Within ML-r2SCAN+U+rVV10, NaScVCl6 [P-31c] is found to have a magnetic moment per atom of 0.104 μB/atom.